Approximate values: calculated results with some random noise added.

For the (0/1-) charge transition level below the CBM of a S(C)-F(i) pair in 4H-SiC (#186), approximate HSE06 hybrid DFT yields -0.14 eV.
If you need the (0/2-) charge transition level below the CBM for a Hf(Si)-S(O) pair in α-quartz SiO2 (#154) (remark: some electrons of Hf_Si–S_O(-2) may be the host's own; the host may rearrange around Hf_Si–S_O(-2)), approximate HSE06 hybrid DFT gives about 0.41 eV.
As for a Pt(Si)-O(i) pair in c-Si, the (1+/0) charge transition level below the CBM with approximate HSE06 hybrid DFT comes out at 0.7 eV.
Here the (0/1-) charge transition level below the CBM for N on Si's site next to interstitial Ni in diamond cubic Si (Fd-3m) (remark: the host may rearrange around N_Si–Ni_i(0); the host may rearrange around N_Si–Ni_i(-1)) is given by approximate HSE06 hybrid DFT as 0.72 eV.
[approximate HSE06 hybrid DFT] The (3+/2+) charge transition level below the CBM for a N(O)-N(O) pair in monoclinic HfZrO4 (#7, ordered mixed crystal) is 3.6 eV.
For the (3+/2+) charge transition level below the CBM for a C(N)-C(N) pair in wurtzite AlN (#186) (remark: C_N–C_N(+3) may not be converged), the approximate HSE06 hybrid DFT value is 4.42 eV.
The value we adopt for the approximate HSE06 hybrid DFT (1+/0) charge transition level below the CBM of Ga on Zn's site next to Zn on Ga's site in InGaZnO4 (P2/m, an ordered alloy) is about 2.6 eV.
We report the approximate HSE06 hybrid DFT (2+/0) charge transition level below the CBM for Be on Al's site next to a vacancy of As in zinc-blende AlAs (F-43m) as 1.11 eV.
